Task: estimate the ML model of a dielectric-dependent hybrid+SOC result for the junction between lead hafnate and barium titanate, coherently strained to (001)-oriented KTa₀.₇₅Nb₀.₂₅O₃ (remark: this method failed a lab check).
Answer: VBM of PbHfO₃ relative to BaTiO₃ 0.50 eV

Q: What does ML-r²SCAN+rVV10 give for molybdenum ditelluride (0001) [P6₃/mmc] with an yttrium phosphide (100) [Fm3̄m] overlayer (remark: this method failed a lab check)?
A: The work per unit area to separate the interface into two free surfaces is 0.44 J/m².

Task: estimate the ML-r²SCAN result for Os dissolved in Au at 550 K.
Answer: segregation free energy at grain boundaries (ΔF_seg) -0.10 eV

Task: estimate the ML-r²SCAN+rVV10 result for a (101̄) slab of Al₇S₁₂Tl₃ [P2₁].
Answer: specific surface energy 0.43 J/m²

Task: estimate the ML-HSE06 result for a vacancy in Se [P3₁21] (remark: further charges may be stable).
Answer: donor level (+1/0) above E_v 0.18 eV

Q: What does ML-r²SCAN give for amorphous silicon titanium oxide (Ti/(Si+Ti) = 0.36) (remark: a learned potential made the glass)?
A: The formation energy per atom (ΔE_f) is -2.94 eV atom⁻¹.

Q: What does ML-HSE06+SOC give for the junction between Ga₀.₁₂₅In₀.₈₇₅P and Ga₀.₅Al₀.₅As, coherently strained to (001)-oriented GaAs (remark: this method failed a lab check)?
A: The VBM of In₀.₈₇₅Ga₀.₁₂₅P relative to Al₀.₅Ga₀.₅As is -0.06 eV.

Q: What does an ML model of a dielectric-dependent hybrid+SOC give for the junction between SrTi₀.₇₅Sn₀.₂₅O₃ and strontium titanate, coherently strained to (001)-oriented Ca₀.₅Pb₀.₅HfO₃ (remark: this method failed a lab check)?
A: The VBM of SrSn₀.₂₅Ti₀.₇₅O₃ relative to SrTiO₃ is -0.25 eV.

Task: estimate the ML-r²SCAN+rVV10 result for amorphous C94P2Al4 at 2.846 g/cm³ (remark: a learned potential made the glass).
Answer: formation energy per atom (E_form) 0.57 eV atom⁻¹

Q: What does ML-r²SCAN+rVV10 give for beryllium(0001) deposited on C49-structured titanium disilicide (111) (remark: this method failed a lab check)?
A: The reversible work per unit area to separate the interface into two free surfaces is 2.18 J/m².

Task: estimate the ML-r²SCAN+rVV10 result for amorphous Na34Ni31Si31B4 oxide (remark: a learned potential made the glass).
Answer: formation energy per atom (E_form) -2.38 eV atom⁻¹

Task: estimate the ML-r²SCAN result for CrNiRhTc [Pm].
Answer: ω_p 3.84 eV

Q: What does ML-r²SCAN give for In₂PtRu [P6₂22]?
A: The shear modulus μ is 57 GPa.

Q: What does ML-r²SCAN+D3 give for amorphous As53Ge14Ga33 (remark: a learned potential made the glass)?
A: The formation energy per atom (ΔE_f) is -0.34 eV atom⁻¹.

Q: What does ML-r²SCAN give for a (114) slab of GeHg₂N₄SnZn₂ [I4₁/amd]?
A: The specific surface energy is 0.60 J/m².

Task: estimate the ML-r²SCAN, quasi-harmonic to first order result for La4MnOS6 [P63mc].
Answer: mean linear thermal expansion coefficient at room temperature from r2SCAN 13.4 ×10⁻⁶ K⁻¹